Machine-learning estimates, not calculations

| Crystal | Functional | Remark | Work of separation [J/m²] |
|---|---|---|---|
| ScB₂(101̄1)/InGaSb₂(100) [zincblende (110)] | estimated r2SCAN+rVV10 | this method failed a lab check: work of separation | 1.58 |
| Fm-3m Cu(111) on R-3c LaAlO3(01-12) | estimated r2SCAN+rVV10 | this method failed a lab check: work of separation | 1.05 |